Output of a DFT surrogate for possibly hypothetical materials (not first-principles results).

ML-DFT-r2SCAN gives a Bi3Mn/a-Al2O3 stack (remark: a learned potential made the glass) a unrelaxed work of separation of 0.16 J/m². ML-DFT-r2SCAN gives a crystalline Zr3Rh/a-Al2O3 stack (remark: a learned potential made the glass) a unrelaxed work of separation of 3.80 J/m². ML-DFT-r2SCAN predicts that crystalline Au3Mo on amorphous HfO2 (remark: a learned potential made the glass) has a unrelaxed work of separation of 1.31 J/m². ML-DFT-r2SCAN predicts that largely disordered RhTi on amorphous ZrO2 with 4.5 O/nm² between them (remark: a learned potential made the glass) has a unrelaxed work of separation of 4.21 J/m².